Rough figures, taken from calculations and perturbed at random.

For the segregation energy (from the interior of Si0.5Ge0.5) of Li as an interstitial at the interface of Si0.5Ge0.5 on Si(110) (1.19×10¹⁴ per cm²) (remark: the alloy is an ordered stand-in), approximate r2SCAN yields 0.00 eV.
For Sc incorporated on Al or Ga sites at the AlN/GaN(0001) heterojunction interface (0.71·10¹⁴ at./cm²), the segregation energy (from the interior of AlN) expected from approximate r2SCAN is 0.03 eV.
Result for substitutional Sn on Ge or Si sites at the Ge/Si(110) interface (1.59·10¹⁴ at./cm²), approximate HSE06 level, segregation energy (from the interior of Ge): 0.0 eV.
Q: What is the approximate HSE06 segregation energy (from the interior of In0.5Ga0.5As) for O in place of As at the interface of In0.5Al0.5As on In0.5Ga0.5As(001) (1.44×10¹⁴ per cm²)? A: -0.96 eV.
The short answer is that the approximate r2SCAN segregation energy (from the interior of Si0.5Ge0.5) for an interstitial chlorine impurity at the film-substrate interface of Si0.5Ge0.5 on Si(001) (1.69·10¹⁴ at./cm²) (remark: the alloy is an ordered stand-in) is 0.02 eV.
The approximate r2SCAN functional places the segregation energy (from the interior of In0.5Al0.5P) for the fluorine interstitial at the interface between In0.5Al0.5P and the In0.5Ga0.5P(001) substrate (0.78·10¹⁴ at./cm²) at about -0.13 eV.
If approximate r2SCAN is used for an interstitial lithium impurity at the film-substrate interface of Si0.5Ge0.5 on Ge(001) (0.78·10¹⁴ at./cm²) (remark: the alloy is an ordered stand-in), the resulting segregation energy (from the interior of Si0.5Ge0.5) is about 0.09 eV.
The entry for Mg in place of Al or In at the interface of In0.5Al0.5As on InP(001) (1.43×10¹⁴ per cm²) records the approximate r2SCAN segregation energy (from the interior of InP) as about -0.03 eV.
The value we adopt for the approximate r2SCAN segregation energy (from the interior of Si) of substitutional Zn on Ge or Si sites at the Si0.75Ge0.25/Si(001) interface (0.84·10¹⁴ at./cm²) (remark: the alloy is an ordered stand-in) is about -0.29 eV.
As for Ga in place of Ge or Si at the interface of Si0.75Ge0.25 on Si(110) (0.6×10¹⁴ per cm²) (remark: the alloy is an ordered stand-in), the segregation energy (from the interior of Si0.75Ge0.25) with approximate r2SCAN comes out at about 0.08 eV.
